Surrogate-model predictions

When Ni3P(110) (I-4) with a ScSb(100) (Fm-3m) overlayer is calculated with surrogate r²SCAN+rVV10, the work of separation is 1.9 J m-2.
We ran surrogate r²SCAN+rVV10 on ZnTe(110) (F-43m) with a RbBr(110) (Fm-3m) overlayer and found that its work of separation is 0.22 J m-2.
When ScN(100) (Fm-3m) with a Fe2B(211) (I4/mcm) overlayer is calculated with surrogate r²SCAN+rVV10 (remark: this method failed a lab check: work of separation), the work of separation is 2.13 J m-2.
When SmRh(100) (Pm-3m) with a PtAl(100) (P2_13) overlayer is calculated with surrogate r²SCAN+rVV10, the work of separation is 3.76 J m-2.
When P6222 TaGe2(0001) on P63/mmc Os(0001) is calculated with surrogate r²SCAN+rVV10, the work of separation is 4.39 J m-2.
When P42/mnm MoO2(001) on I4/m Ti5Se4(110) is calculated with surrogate r²SCAN+rVV10, the work of separation is 1.51 J m-2.
We ran surrogate r²SCAN+rVV10 on V-terminated V3Si(111) (A15 structure) covered by Nb(110) (remark: this method has passed no lab check, and failed one on pairs that react) and found that its work of separation is 4.35 J m-2.
When ZnS(111)A (F-43m) with an AlP(111)A (F-43m) overlayer is calculated with surrogate r²SCAN+rVV10, the work of separation is 1.25 J m-2.
When Ti4O5(001) (I4/m) with a V3B4(110) (Immm) overlayer is calculated with surrogate r²SCAN+rVV10, the work of separation is 2.96 J m-2.
When Pm-3m TbHg(111) on P63/mmc Mg(0001) is calculated with surrogate r²SCAN+rVV10, the work of separation is 1.54 J m-2.
We ran surrogate r²SCAN+rVV10 on Ag(111) (Fm-3m) with a Cu2SnTe3(121) (Imm2) overlayer and found that its work of separation is 1.1 J m-2.
We ran surrogate r²SCAN+rVV10 on LaScO3(001) (Pnma) with a NbIr3(100) (Pm-3m) overlayer (remark: this method failed a lab check: work of separation) and found that its work of separation is 2.22 J m-2.